ML estimates:

We ran ML-r2SCAN+rVV10 on rhombohedral Ti5Al2C3 (0001) on top of tetragonal copper dialuminide (110) (remark: this method failed a lab check) and found that its interfacial work of separation is 3.81 J/m2.

When Fm-3m CaF2(110) on R-3m Bi2Se3(0001) is calculated with ML-r2SCAN+rVV10 (remark: this method failed a lab check), the interfacial work of separation is 0.24 J/m2.

When orthorhombic Ag2BaSnSe4 (001) on top of B2 HoRh (110) is calculated with ML-r2SCAN+rVV10 (remark: this method failed a lab check), the interfacial work of separation is 1.81 J/m2.

We ran ML-r2SCAN+rVV10 on silica (101) (P41212) on top of orthorhombic copper monotelluride (001) (remark: this method failed a lab check) and found that its interfacial work of separation is 0.66 J/m2.

When cubic cadmium fluoride (111) on top of cubic germanium telluride (100), coincidence cell 3 is calculated with ML-r2SCAN+rVV10 (remark: this method failed a lab check), the interfacial work of separation is 0.39 J/m2.

When rhombohedral gallium oxide (01-12) on top of cubic scandium monoselenide (100) is calculated with ML-r2SCAN+rVV10 (remark: this method failed a lab check), the interfacial work of separation is 1.99 J/m2.

When cubic scandium monoselenide (100) on top of rhombohedral calcium hexafluoroplatinate (11-20) is calculated with ML-r2SCAN+rVV10 (remark: this method failed a lab check), the interfacial work of separation is 4.66 J/m2.

We ran ML-r2SCAN+rVV10 on trigonal Mg4Ta2O9 (0001) on top of cubic calcium oxide (100) (remark: this method failed a lab check) and found that its interfacial work of separation is 1.25 J/m2.

We ran ML-r2SCAN+rVV10 on bcc niobium (100) on top of orthorhombic YGe (010) (remark: this method failed a lab check) and found that its interfacial work of separation is 2.61 J/m2.

We ran ML-r2SCAN+rVV10 on Pnma YCuS2(100) on P42/mnm GeO2(110) (remark: this method failed a lab check) and found that its interfacial work of separation is 0.93 J/m2.

When bcc chromium (110) on top of cubic indium phosphide (110) is calculated with ML-r2SCAN+rVV10 (remark: this method failed a lab check), the interfacial work of separation is 2.71 J/m2.

When P63/mmc NiSb(10-10) on R-3m RbTmO2(0001), fit 2 is calculated with ML-r2SCAN+rVV10 (remark: this method failed a lab check), the interfacial work of separation is 0.44 J/m2.

When rhombohedral Ca2Pt3O8 (0001) on top of tetragonal tin dioxide (100), coincidence cell 2 is calculated with ML-r2SCAN+rVV10 (remark: this method failed a lab check), the interfacial work of separation is 0.70 J/m2.

We ran ML-r2SCAN+rVV10 on fcc platinum (111) on top of orthorhombic silver thiophosphate (110) (remark: this method failed a lab check) and found that its interfacial work of separation is 1.61 J/m2.

When cubic ScAuSn (100) on top of cubic iron rhodium (100), coincidence cell 4 is calculated with ML-r2SCAN+rVV10 (remark: this method failed a lab check), the interfacial work of separation is 3.15 J/m2.

We ran ML-r2SCAN+rVV10 on CsCl-type NdZn (100) on top of tetragonal pentamolybdenum trisilicide (100) (remark: this method failed a lab check) and found that its interfacial work of separation is 3.36 J/m2.

We ran ML-r2SCAN+rVV10 on Pbcn AlTaO4(010) on P4mm BaTiO3(110) (remark: this method failed a lab check) and found that its interfacial work of separation is 1.47 J/m2.

When hexagonal niobium diselenide (0001) on top of titanium dioxide (101) (I41/amd) is calculated with ML-r2SCAN+rVV10 (remark: this method failed a lab check), the interfacial work of separation is 0.31 J/m2.

We ran ML-r2SCAN+rVV10 on cubic strontium fluoride (111) on top of cubic barium fluoride (111) (remark: this method failed a lab check) and found that its interfacial work of separation is 0.69 J/m2.

When trigonal lithium hexafluorozirconate (10-11) on top of tetragonal Ga2AsP (112) [zincblende (110)] is calculated with ML-r2SCAN+rVV10 (remark: this method failed a lab check), the interfacial work of separation is 0.36 J/m2.

We ran ML-r2SCAN+rVV10 on cubic scandium antimonide (100) on top of defect chalcopyrite zinc indium telluride (100) (remark: this method failed a lab check) and found that its interfacial work of separation is 0.31 J/m2.

When antifluorite lithium oxide (111) on top of orthorhombic strontium hafnate (101), coincidence cell 2 is calculated with ML-r2SCAN+rVV10 (remark: this method failed a lab check), the interfacial work of separation is 1.67 J/m2.

We ran ML-r2SCAN+rVV10 on Pm-3m ZrRu(100) on C2/m ZnV2O6(201) (remark: this method failed a lab check) and found that its interfacial work of separation is 3.20 J/m2.

When P63/m PrBr3(10-11) on Pa-3 PdAs2(100) is calculated with ML-r2SCAN+rVV10 (remark: this method failed a lab check), the interfacial work of separation is 0.36 J/m2.